Estimated by a model fitted to DFT

Compound & Functional & Remark & Result \\
\hline
YZn(110) (Pm$\bar{3}$m) on TiW(111) (Fd$\bar{3}$m) [bcc (111)] & ML-r²SCAN+rVV10 & - & work of separation (WoS) 3.1 J/m2 \\
Ho(0001) (P6$_3$/mmc) on Al(110) (Fm$\bar{3}$m) & ML-r²SCAN+rVV10 & - & work of separation (WoS) 2.8 J/m2 \\
ZrRu(100) (Pm$\bar{3}$m) on Fe(110) (Im$\bar{3}$m) & ML-r²SCAN+rVV10 & - & work of separation (WoS) 4.3 J/m2 \\
Pt$_3$Ge$_2$(100) (Pnma) on LaGa$_2$(0001) (P6/mmm) & ML-r²SCAN+rVV10 & - & work of separation (WoS) 3.3 J/m2 \\
Cu$_2$CdSiTe$_4$(001) (I$\bar{4}$2m) on CsAu(110) (Pm$\bar{3}$m) & ML-r²SCAN+rVV10 & - & work of separation (WoS) 0.6 J/m2 \\
Nb$_3$Sn(110) (Pm$\bar{3}$n) on RbNdO$_2$(10$\bar{1}$4) (R$\bar{3}$m) & ML-r²SCAN+rVV10 & this method failed a lab check: work of separation & work of separation (WoS) 1.4 J/m2 \\
RuO$_2$(110) (P4$_2$/mnm) on ScSe(100) (Fm$\bar{3}$m) & ML-r²SCAN+rVV10 & - & work of separation (WoS) 3.3 J/m2 \\
TiSi(110) (Pnma) on C(110) (Fd$\bar{3}$m) & ML-r²SCAN+rVV10 & this method failed a lab check: work of separation & work of separation (WoS) 3.9 J/m2 \\
CuZn(110) on YF3(010) (β-YF3 structure) & ML-r²SCAN+rVV10 & this method failed a lab check: a work of adhesion's change between two substrates & interfacial cleavage energy 0.3 J/m2 \\
I41/amd Sn(100) on Fd-3m Si(110) & ML-r²SCAN+rVV10 & this method failed a lab check: work of separation & work of separation (WoS) 1.7 J/m2 \\
R-3m RbLaO2(10-14) on Fd-3m MgIn2S4(100) & ML-r²SCAN+rVV10 & - & work of separation (WoS) 0.8 J/m2 \\
DyH$_2$(111) (Fm$\bar{3}$m) on Li$_3$P(0001) (P6$_3$/mmc) & ML-r²SCAN+rVV10 & this method failed a lab check: work of separation & work of separation (WoS) 0.8 J/m2 \\
WB$_2$(0001) (P6$_3$/mmc) on AlN(0001)A (P6$_3$mc) & ML-r²SCAN+rVV10 & this method failed a lab check: work of separation & work of separation (WoS) 4.5 J/m2 \\
CaF$_2$(111) (Fm$\bar{3}$m) on ThCu$_2$P$_2$(0001) (P$\bar{3}$m1) & ML-r²SCAN+rVV10 & - & work of separation (WoS) 0.9 J/m2 \\
BiFeO$_3$(11$\bar{2}$0) (R3c) on ThO$_2$(110) (Fm$\bar{3}$m) & ML-r²SCAN+rVV10 & - & work of separation (WoS) 1.7 J/m2 \\
ScAl$_3$(110) (Pm$\bar{3}$m) on Ni$_3$Se$_2$(10$\bar{1}$1) (R32) & ML-r²SCAN+rVV10 & - & work of separation (WoS) 2.2 J/m2 \\
Fm-3m ScSb(100) on P42/nmc HfO2(001) & ML-r²SCAN+rVV10 & this method failed a lab check: work of separation & work of separation (WoS) 0.6 J/m2 \\
Fm-3m ZrC(100) on P212121 BaSiO3(001) & ML-r²SCAN+rVV10 & this method failed a lab check: work of separation & work of separation (WoS) 0.7 J/m2 \\
ScRh$_3$(111) (Pm$\bar{3}$m) on FeCo(110) (Pm$\bar{3}$m) & ML-r²SCAN+rVV10 & - & work of separation (WoS) 4.1 J/m2 \\
ScNi$_2$(100) (Fd$\bar{3}$m) on P$_2$O$_5$(100) (Pnma) & ML-r²SCAN+rVV10 & this method failed a lab check: work of separation & work of separation (WoS) 0.9 J/m2 \\
Zr$_2$Ni(110) (I4/mcm) on BaPd(010) (Cmcm) & ML-r²SCAN+rVV10 & - & work of separation (WoS) 1.7 J/m2 \\
Cmcm TlI(010) on P4mm BaTiO3(210) & ML-r²SCAN+rVV10 & - & work of separation (WoS) 0.6 J/m2 \\
MgPd(110) (Pm$\bar{3}$m) on CdTe(100) (F$\bar{4}$3m) & ML-r²SCAN+rVV10 & this method failed a lab check: work of separation & work of separation (WoS) 1.1 J/m2 \\
InGaAs$_2$(100) (P$\bar{4}$m2) [zincblende (110)] on Ag$_2$O(110) (Pn$\bar{3}$m) & ML-r²SCAN+rVV10 & - & work of separation (WoS) 1.4 J/m2 \\
Sn(110) (I4$_1$/amd) on AuSn$_4$(001) (Ccce) & ML-r²SCAN+rVV10 & - & work of separation (WoS) 1 J/m2 \\
SeO$_2$(100) (P4$_2$/mbc) on SrCaGe(001) (Pnma) & ML-r²SCAN+rVV10 & - & work of separation (WoS) 2.8 J/m2 \\
Sr(111) on CaTiO3(001) (orthorhombic perovskite structure) & ML-r²SCAN+rVV10 & this method failed a lab check: a work of adhesion's change between two substrates & interfacial cleavage energy 1 J/m2 \\
W(110) coating on AlN(11$\bar{2}$0) & ML-r²SCAN+rVV10 & this method failed its lab check & interfacial cleavage energy 2.6 J/m2 \\
FeAs$_2$(010) (Pnnm) on ZnS(111)A (F$\bar{4}$3m) & ML-r²SCAN+rVV10 & - & work of separation (WoS) 0.8 J/m2 \\
Pt$_3$Ge(101) (I4/mcm) on BaSnO$_3$(100) (Pm$\bar{3}$m) & ML-r²SCAN+rVV10 & this method failed a lab check: work of separation & work of separation (WoS) 1.7 J/m2 \\
PbTe(100) (Fm$\bar{3}$m) on Bi$_{12}$SiO$_{20}$(100) (I23) & ML-r²SCAN+rVV10 & - & work of separation (WoS) 0.7 J/m2 \\
BaAg$_2$(011) (Imma) on DyH$_2$(111) (Fm$\bar{3}$m) & ML-r²SCAN+rVV10 & - & work of separation (WoS) 1.1 J/m2 \\